Machine-learning estimates, not calculations

Calculations on Mo2GaC(0001) grown on NbGa3(112) with ML-predicted r2SCAN+rVV10 yield a work of separation of 4.39 J/m². With ML-predicted r2SCAN+rVV10, we obtain for Cd(10-10) grown on Co2FeSi(110) a work of separation of 2.17 J/m². Calculations on Er(10-10) grown on PtSi(011) with ML-predicted r2SCAN+rVV10 yield a work of separation of 3.93 J/m². With ML-predicted r2SCAN+rVV10, we obtain for WSi2(001) grown on TaS2(0001) a work of separation of 1.26 J/m². With ML-predicted r2SCAN+rVV10, we obtain for Nb6C5(11-1) grown on 4H SiC(10-10) (remark: this method failed a lab check: work of separation) a work of separation of 3.57 J/m². With ML-predicted r2SCAN+rVV10, we obtain for Ta2B(001) grown on AgCuS(010) (remark: this method failed a lab check: work of separation) a work of separation of 3.22 J/m². Calculations on Sc2O2S(0001) grown on GdGaO3(110) with ML-predicted r2SCAN+rVV10 yield a work of separation of 1.21 J/m². Calculations on Pm-3m Cu3Au(100) on Pmc21 AlGaN2(100) [wurtzite (11-20)] with ML-predicted r2SCAN+rVV10 (remark: this method failed a lab check: work of separation) yield a work of separation of 2.06 J/m². Calculations on Mo2B(001) grown on tetragonal YSi2(001) with ML-predicted r2SCAN+rVV10 yield a work of separation of 5.31 J/m². Calculations on Zr5Ge3(0001) grown on cubic GeTe(111) with ML-predicted r2SCAN+rVV10 (remark: this method failed a lab check: work of separation) yield a work of separation of 2.41 J/m². With ML-predicted r2SCAN+rVV10, we obtain for Mo5Si3(110) grown on NiSi(011) a work of separation of 3.56 J/m². With ML-predicted r2SCAN+rVV10, we obtain for Pd20Te7(11-20) grown on FeB(001) a work of separation of 2.55 J/m². Calculations on Cmcm BaPd(010) on Fd-3m LaNi2(110) with ML-predicted r2SCAN+rVV10 yield a work of separation of 1.07 J/m². Calculations on CoS2(100) grown on Mo3Ge(100) with ML-predicted r2SCAN+rVV10 yield a work of separation of 3.34 J/m². With ML-predicted r2SCAN+rVV10, we obtain for TaC(100) grown on CaMoO4(001) (remark: this method failed a lab check: work of separation) a work of separation of 1.41 J/m². Calculations on HfIr3(100) grown on CaI2(0001) with ML-predicted r2SCAN+rVV10 (remark: this method failed a lab check: work of separation) yield a work of separation of 0.53 J/m². With ML-predicted r2SCAN+rVV10, we obtain for LuIr2(100) grown on PrHg(110) a work of separation of 3.15 J/m². With ML-predicted r2SCAN+rVV10, we obtain for Rb2CaH4(001) grown on Ba3P4(100) a work of separation of 0.36 J/m². Calculations on TaAs(001) grown on BaSnF6(11-20) with ML-predicted r2SCAN+rVV10 (remark: this method failed a lab check: work of separation) yield a work of separation of 0.17 J/m². With ML-predicted r2SCAN+rVV10, we obtain for Sb(0001) grown on Nb3Te(111) a work of separation of 2.24 J/m². Calculations on Au(110) grown on Hf5Si3(10-11) with ML-predicted r2SCAN+rVV10 yield a work of separation of 3.84 J/m². Calculations on I4/mmm In(001) on P63/mmc Zr(10-10) with ML-predicted r2SCAN+rVV10 yield a work of separation of 2.51 J/m². Calculations on TaAs(001) grown on CaTiO3(100) with ML-predicted r2SCAN+rVV10 (remark: this method failed a lab check: work of separation) yield a work of separation of 1.61 J/m². With ML-predicted r2SCAN+rVV10, we obtain for TiN(100) grown on ZnWO4(010) (remark: this method failed a lab check: work of separation) a work of separation of 0.96 J/m². Calculations on Cd(0001) on Ti2N(111) (anti-rutile structure) with ML-predicted r2SCAN+rVV10 (remark: this method has passed no lab check, and failed one on pairs that react) yield a work of separation of 1.71 J/m². Calculations on Ru4Si3(010) grown on Mo(110) with ML-predicted r2SCAN+rVV10 yield a work of separation of 5.07 J/m². Calculations on KNbO3(010) grown on SrF2(110) with ML-predicted r2SCAN+rVV10 yield a work of separation of 0.87 J/m². With ML-predicted r2SCAN+rVV10, we obtain for V(111) grown on cubic C(111) (remark: this method failed a lab check: work of separation) a work of separation of 6.3 J/m². With ML-predicted r2SCAN+rVV10, we obtain for LaPt2(100) grown on Pd7Se2(10-1) a work of separation of 3.39 J/m². With ML-predicted r2SCAN+rVV10, we obtain for ZrTe(10-11) grown on Mo5Si3(100) a work of separation of 3.05 J/m². Calculations on Hf(10-10) grown on hexagonal CdS(10-10) with ML-predicted r2SCAN+rVV10 (remark: this method failed a lab check: work of separation) yield a work of separation of 2.35 J/m². Calculations on Cu3Sn(001) grown on perovskite CaSnO3(010) with ML-predicted r2SCAN+rVV10 (remark: this method failed a lab check: work of separation) yield a work of separation of 1.02 J/m².